- In2CaRuO6 [P21/c], (010) surface, from the bulk band edges: ML-DFT-HSE06 ionization energy 5.76 eV